Estimates, from a fitted model

Columns: ML-estimated lattice constant c [Å]; ML-estimated volume per atom [Å³]; ML-estimated thermal conductivity λ [W/(cm K)]
SrZnC<sub>2</sub>O<sub>6</sub> (R-3, #148), 18.0 11.4 0.024
DyFe6SnGe5 (No. 191), 8.9 14.6 0.036
P63/mcm Dy3Bi5Mo, 6.9 27 0.060
YFe<sub>3</sub>B<sub>4</sub>O<sub>12</sub> (R32, #155), 8.1 9.8 0.063
NiTi(RhSe<sub>3</sub>)<sub>2</sub> (R-3, #148), 11.9 18.5 0.016
P32 K2Se2PHO10, 10.6 14.7 0.010
LaCr<sub>0.15</sub>Fe<sub>1.85</sub>Si<sub>2</sub> (I4/mmm, #139), 11.4 16.7 0.062
Al<sub>2</sub>Cu<sub>2</sub>Sb<sub>2</sub>Se<sub>3</sub>Cl<sub>8</sub> (P6<sub>3</sub>/m, #176), 12.4 27 0.0061
I4/m CdLiZr2F11, 10.4 13.5 0.013
I-4m2 Sc2NbTaO8, 8.8 12.1 0.038
Ga<sub>2</sub>O<sub>2</sub>Rh<sub>3</sub> (R-3m, #166), 12.0 12.6 0.20
KCdP (P6<sub>3</sub>/mmc, #194), 8.6 27 0.038
LaGa<sub>3</sub>Pd (I4mm, #107), 11.4 19.6 0.22
I4/mcm NaClF4, 11.0 14.7 0.011
CsRhSe<sub>2</sub> (R-3m, #166), 21.2 25 0.017
K<sub>5</sub>Sb<sub>2</sub>Ge (P6<sub>3</sub>/mmc, #194), 17.9 38 0.009
P63/m Ce3TaBr3O6, 6.9 17.4 0.018
R-3m SnSb1.49Bi0.51Te4, 41.3 32 0.0062
AgBa<sub>3</sub>O<sub>2</sub> (P-3m1, #164), 9.3 29 0.034
Ge<sub>0.96</sub>Sn<sub>0.04</sub>Bi<sub>6</sub>S<sub>10</sub> (R-3m, #166), 24.5 25 0.0066
V<sub>0.92</sub>Mo<sub>0.08</sub>O<sub>2</sub> (P4<sub>2</sub>/mnm, #136), 3.92 10.0 0.039
Nb<sub>0.564</sub>Ti<sub>0.564</sub>Se<sub>2</sub> (R3m, #160), 16.2 21 0.021
palmierite-type K<sub>2</sub>PbMo<sub>2</sub>O<sub>8</sub>, 17.5 16.4 0.013
P-3m1 GdCdCuAs2, 6.9 21 0.020